{"formula": "(0 0 1) Bi3Y2Hf surface", "sg": "No. 139", "xc": "ML-r2SCAN", "r2SCAN-calculated hydrogen adsorption energy ΔE_H [eV]": 0.5}
{"formula": "(0 0 1) Pd7As4 surface", "sg": "No. 18", "xc": "ML-RPBE", "ΔE_OOH* (RPBE) [eV]": 3.8}
{"formula": "(1 0 0) IrSbSc surface", "sg": "No. 198", "xc": "an ML model of the study of adsorption in HSE06+D4 (starting from r2SCAN+rVV10's structures)", "E_ads of CO (HSE06+D4) [eV]": -2.2}
{"formula": "(10-10) Zr3InN2 surface", "sg": "No. 194", "xc": "ML-RPBE", "ΔE_CO* (RPBE) [eV]": -1.3}